Estimated by a model fitted to DFT

Formula, Theory, Remark, Result
P6_222 TaGe2 (10-11)/Fm-3m Au (100) stack, ML-predicted r2SCAN+rVV10, -, work of separation per unit area 2.48 J m-2
I4/mmm Ca2ZnN2 (001)/Fm-3m CaS (100) stack, ML-predicted r2SCAN+rVV10, -, work of separation per unit area 0.53 J m-2
P4_2/mnm TiO2 (110)/R-3m CaCN2 (01-12) stack, ML-predicted r2SCAN+rVV10, -, work of separation per unit area 0.73 J m-2
P6_3/mmc Os (10-11)/P4_132 Mo3Al2C (100) stack, ML-predicted r2SCAN+rVV10, -, work of separation per unit area 5.35 J m-2
Fm-3m Pd (111)/Pm-3m LaPb3 (100) stack, ML-predicted r2SCAN+rVV10, -, work of separation per unit area 3.22 J m-2
Pnma BaBr2 (001)/P-3m1 SrZn2P2 (0001) stack, ML-predicted r2SCAN+rVV10, -, work of separation per unit area 0.42 J m-2
Pm-3m TbZn (110)/I4_1md TaAs (001) stack, ML-predicted r2SCAN+rVV10, -, work of separation per unit area 3.29 J m-2
Fm-3m Co2FeAl (111)/P6_3/mmc VP (10-10) stack, ML-predicted r2SCAN+rVV10, -, work of separation per unit area 3.78 J m-2
Cd (0001) on PtSi (111), ML-predicted r2SCAN+rVV10, "this method has passed no lab check, and failed one on pairs that react", interface separation energy 1.66 J m-2
I4/m Hf5Te4 (110)/P4/mbm Nb3Si2 (111) stack, ML-predicted r2SCAN+rVV10, -, work of separation per unit area 2.28 J m-2
P4/mcc NbTe4 (110)/Im-3m Mo (110) stack, ML-predicted r2SCAN+rVV10, -, work of separation per unit area 2.3 J m-2
Fddd Ag2SO4 (011)/Pbam Bi2Al4O9 (100) stack, ML-predicted r2SCAN+rVV10, -, work of separation per unit area 0.96 J m-2
P4/mbm Hf3Si2 (100)/Fm-3m Na2Se (110) stack, ML-predicted r2SCAN+rVV10, this method failed a lab check: work of separation, work of separation per unit area 1.34 J m-2
Fm-3m Cu (110)/P6_3/mmc PdTe (0001) stack, ML-predicted r2SCAN+rVV10, -, work of separation per unit area 2.83 J m-2
P2_1/m TaSe3 (10-1)/C2/m CoGe (100) stack, ML-predicted r2SCAN+rVV10, -, work of separation per unit area 0.58 J m-2
P6_3/mcm Y5Ge3 (0001)/Fm-3m Al (100) stack, ML-predicted r2SCAN+rVV10, -, work of separation per unit area 2.22 J m-2
P2/c Lu2WO6 (001)/Pca2_1 ZrO2 (100) stack, ML-predicted r2SCAN+rVV10, -, work of separation per unit area 2.54 J m-2
Fd-3m NdMg2 (111)/Fm-3m ThN (111) stack, ML-predicted r2SCAN+rVV10, -, work of separation per unit area 2.37 J m-2
Ni (111) on Na2O (110), ML-predicted r2SCAN+rVV10, this method failed a lab check: a work of adhesion's change between two substrates, interface separation energy 1.3 J m-2
Pnma TiSi (110)/Pm-3m PdCu3 (110) stack, ML-predicted r2SCAN+rVV10, -, work of separation per unit area 3.68 J m-2
Fd-3m Si (100)/I-42d ZnSnP2 (110) stack, ML-predicted r2SCAN+rVV10, -, work of separation per unit area 1.74 J m-2
Pnnm CuSe2 (001)/Pm-3m AuZn (111) stack, ML-predicted r2SCAN+rVV10, -, work of separation per unit area 1.51 J m-2
P4/nmm CuMnAs (100)/R-3 BiI3 (0001) stack, ML-predicted r2SCAN+rVV10, this method failed a lab check: work of separation, work of separation per unit area 0.75 J m-2
Pm-3m ThTe (110)/P-6m2 MoP (10-10) stack, ML-predicted r2SCAN+rVV10, -, work of separation per unit area 2.76 J m-2
F-43m ScPtSb (110)/Pnma SnS (100) stack, ML-predicted r2SCAN+rVV10, -, work of separation per unit area 0.99 J m-2
I4/mcm Ta2Ni (211)/Im-3m W (110) stack, ML-predicted r2SCAN+rVV10, -, work of separation per unit area 5.42 J m-2
P63/mmc Os(0001) on Pm-3m PaIr3(100), ML-predicted r2SCAN+rVV10, -, work of separation per unit area 5.18 J m-2
Cmcm ZrSi2 (010)/Pm-3m YMg (100) stack, ML-predicted r2SCAN+rVV10, -, work of separation per unit area 3.78 J m-2
I4/mmm TiAl3(001) on Pm-3m ErMg(111), ML-predicted r2SCAN+rVV10, -, work of separation per unit area 2.66 J m-2
Cmcm ZrTe5 (010)/P4/mmm FePt (101) stack, ML-predicted r2SCAN+rVV10, -, work of separation per unit area 1.01 J m-2
Fm-3m Al (100)/P6_3/mmc Re (10-10) stack, ML-predicted r2SCAN+rVV10, -, work of separation per unit area 4.29 J m-2
P-3m1 Sb2Te (0001)/Immm CsS (101) stack, ML-predicted r2SCAN+rVV10, this method failed a lab check: work of separation, work of separation per unit area 0.21 J m-2